{"compound": "monoclinic PdH2P2O6·6H2O", "space_group": "P2_1/c", "method": "ML-r2SCAN+U+rVV10", "hole effective mass [mₑ]": 20.2}
{"compound": "Cd(0001) on PbF2(110) (fluorite structure)", "method": "ML-r2SCAN+rVV10", "remark": "this method failed a lab check", "work of interfacial separation per unit area [J/m^2]": 0.37}
{"compound": "CaI(PO4)2", "space_group": "C2/m", "method": "ML-r2SCAN", "electron band mass [mₑ]": 4.0}
{"compound": "Ca2LaNbO6", "space_group": "P21/c", "method": "ML-r2SCANh", "remark": "without LO-TO splitting", "highest optical phonon frequency at Γ [cm-1]": 762}
{"compound": "hexagonal HfHgS2", "space_group": "P6_3/mmc", "method": "ML-r2SCAN+rVV10", "modulus of rigidity (G) [GPa]": 18.2}
{"compound": "monoclinic B4NSe3", "space_group": "P2_1/c", "method": "ML-r2SCAN", "modulus of rigidity (G) [GPa]": 23.9}
{"compound": "orthorhombic Rb4In2S5", "space_group": "Pna2_1", "method": "ML-r2SCAN+rVV10", "bulk modulus [GPa]": 21.5}
{"compound": "LaMg2(111) (Fd-3m)/V2O5(001) (P2_1/m)", "method": "ML-r2SCAN+rVV10 with HSE06 band edges", "remark": "this method failed a lab check", "n-type SBH [eV]": 0.17}
{"compound": "orthorhombic LuTi6Al2Ag3O18", "space_group": "Pban", "system": "Ni replacing O", "method": "ML-HSE06", "remark": "further charges may be stable", "donor level (+/0) above Ev [eV]": 2.20}
{"compound": "orthorhombic Mg11Ru4In9", "space_group": "Cmmm", "method": "ML-r2SCAN", "ωp [eV]": 3.31}
{"compound": "a-Te-Ge-Se (26 at.% Ge and 26 at.% Se, balance Te)", "method": "an ML model of a learned potential", "mass density (ρ) [g/cc]": 4.87}
{"compound": "Cu(001)/SrO(001) (rock salt structure)", "method": "ML-r2SCAN+rVV10 with HSE06 band edges", "n-type SBH [eV]": 2.20}